Estimates for ideal, clean interfaces

A15 Nb3Au(110)/hexagonal Ti2GaC(10-10)
functional: estimated r2SCAN+rVV10
W_sep: 3.41 J m-2

Pd(001) coating on BaO(001) (rock salt structure)
functional: estimated r2SCAN+rVV10
remark: this method failed a lab check: a work of adhesion's change between two substrates
W_sep: 1.23 J m-2

tetragonal CoPt(001)/hexagonal Ru(10-11)
functional: estimated r2SCAN+rVV10
W_sep: 4.89 J m-2

Fm-3m Pt(111) on P-3m1 Co2AlSi2(0001)
functional: estimated r2SCAN+rVV10
W_sep: 4.39 J m-2

tetragonal W2B(101)/cubic PbSe(110)
functional: estimated r2SCAN+rVV10
remark: this method failed a lab check: work of separation
W_sep: 2.04 J m-2

Sr(001) on Nb2C(01−11) (anti-CdI2 structure)
functional: estimated r2SCAN+rVV10
remark: this method has passed no lab check, and failed one on pairs that react
W_sep: 1.64 J m-2

Ca(001) coating on YTaO4(010) (M′-fergusonite structure)
functional: estimated r2SCAN+rVV10
remark: this method failed a lab check: a work of adhesion's change between two substrates
W_sep: 1.05 J m-2

hexagonal Ru7B3(10-10)/trigonal BeF2(10-10)
functional: estimated r2SCAN+rVV10
remark: this method failed a lab check: work of separation
W_sep: 0.94 J m-2

cubic LaNi2(100)/face-centered cubic Au(111)
functional: estimated r2SCAN+rVV10
W_sep: 2.83 J m-2

CsCl-type HoRh(100)/monoclinic Nb2Se(001)
functional: estimated r2SCAN+rVV10
W_sep: 2.49 J m-2

CaCu5-type ThIr5(0001)/orthorhombic CsS(010)
functional: estimated r2SCAN+rVV10
remark: this method failed a lab check: work of separation
W_sep: 1.49 J m-2

tetragonal MnGa(001)/tetragonal TiH2(101)
functional: estimated r2SCAN+rVV10
W_sep: 2.93 J m-2

Rh(111) coating on TiB(101) (FeB structure)
functional: estimated r2SCAN+rVV10
remark: this method has passed no lab check, and failed one on pairs that react
W_sep: 4.75 J m-2

orthorhombic Sr2Si(100)/hexagonal GaS(0001)
functional: estimated r2SCAN+rVV10
W_sep: 0.7 J m-2

orthorhombic NiSi(111)/hexagonal MgB2(10-10)
functional: estimated r2SCAN+rVV10
W_sep: 3.69 J m-2

tetragonal MnO2(110)/monoclinic Ga2O3(100)
functional: estimated r2SCAN+rVV10
W_sep: 0.89 J m-2

orthorhombic CaSnO3(010)/tetragonal La2O2Te(102)
functional: estimated r2SCAN+rVV10
W_sep: 1.69 J m-2

hexagonal Ta2AlC(0001)/cubic AuZn(111)
functional: estimated r2SCAN+rVV10
W_sep: 3.7 J m-2

cubic TiIr3(100)/hexagonal ZrB2(11-20)
functional: estimated r2SCAN+rVV10
W_sep: 5.35 J m-2

anti-ThCr2Si2-type Gd2BiO2(001)/rhombohedral NaRhO2(10-14)
functional: estimated r2SCAN+rVV10
remark: this method failed a lab check: work of separation
W_sep: 2.75 J m-2

I4/mmm VNi3(112) on Fm-3m Ag(111)
functional: estimated r2SCAN+rVV10
W_sep: 3.01 J m-2

CuAu(101) coating on La2SiO5(100) (X1 oxyorthosilicate structure)
functional: estimated r2SCAN+rVV10
remark: this method failed a lab check: a work of adhesion's change between two substrates
W_sep: 0.92 J m-2

P6/mmm ScB2(10-11) on R-3m KHoS2(10-14)
functional: estimated r2SCAN+rVV10
remark: this method failed a lab check: work of separation
W_sep: 1.2 J m-2

rhombohedral NaYS2(10-11)/tetragonal La2O2Te(101)
functional: estimated r2SCAN+rVV10
W_sep: 0.78 J m-2

cubic NiAl(110)/3C-Ag(110)
functional: estimated r2SCAN+rVV10
W_sep: 2.51 J m-2

Ga(010) coating on LiCl(110) (rock salt structure)
functional: estimated r2SCAN+rVV10
remark: this method failed a lab check: a work of adhesion's change between two substrates
W_sep: 0.29 J m-2

Pm-3m SrMg(100) on P4/nmm LaOF(101)
functional: estimated r2SCAN+rVV10
remark: this method failed a lab check: work of separation
W_sep: 0.81 J m-2

orthorhombic perovskite SrNbO3(010)/trigonal SrMg2Bi2(0001)
functional: estimated r2SCAN+rVV10
remark: this method failed a lab check: work of separation
W_sep: 1.33 J m-2

P213 RuSi(110) on C2/c ZrMo2O8(001)
functional: estimated r2SCAN+rVV10
W_sep: 1.18 J m-2

body-centered cubic Li(110)/hexagonal Co(10-10)
functional: estimated r2SCAN+rVV10
W_sep: 2.35 J m-2

hexagonal AlB2(10-11)/cubic Xe(110)
functional: estimated r2SCAN+rVV10
remark: this method failed a lab check: work of separation
W_sep: 0.16 J m-2

P21/c MoO2(010) on Pm-3m NdHg(110)
functional: estimated r2SCAN+rVV10
W_sep: 2.28 J m-2